# Machine-learning estimates for real and hypothetical materials (not simulated directly)

We ran ML-DFT-r2SCAN on a (2-1-12)-oriented surface of PdCeF6 (space group P-31c) and found that its VBM depth below vacuum is 7.7 eV.
When the interface of Ga0.625Al0.375As with GaP0.125As0.875 on a (001) GaAs substrate is calculated with ML-HSE06 with spin–orbit coupling (remark: this method failed a lab check), the Ev(Al0.375Ga0.625As) - Ev(GaAs0.875P0.125) is -0.2 eV.
We ran ML-DFT-r2SCAN on a-HfSiO4 covered by largely disordered MoSr (remark: a learned potential made the glass) and found that its unrelaxed work of separation is 2.8 J/m².
We ran ML-r2SCAN+rVV10 with HSE06 band edges on cubic zinc selenide (100) on a cubic potassium hexafluorosilicate (110) substrate and found that its Ev(ZnSe) - Ev(K2SiF6) is 5.5 eV.
When K migration by the interstitial mechanism in KYMg2Se4 (space group P-3m1) (charge: 2, path: the easiest) is calculated with ML-HSE06 on a learned potential's paths, the Em is 0.4 eV.
We ran ML-r2SCAN with HSE06 band edges on As_Al in GaAl7Sr12As16 (space group C2/c) (remark: further charges may be stable) and found that its transition level ε(+/0) measured from the VBM is 0.4 eV.
When NbSe3 (space group P21/m) is calculated with ML-r2SCAN+rVV10, the CBM effective mass is 0.6 m0.
We ran ML-DFT-HSE06 on Fe8Mn7MgCa8As16 (space group Fdd2) and found that its estimated band gap Eg is 0.1 eV.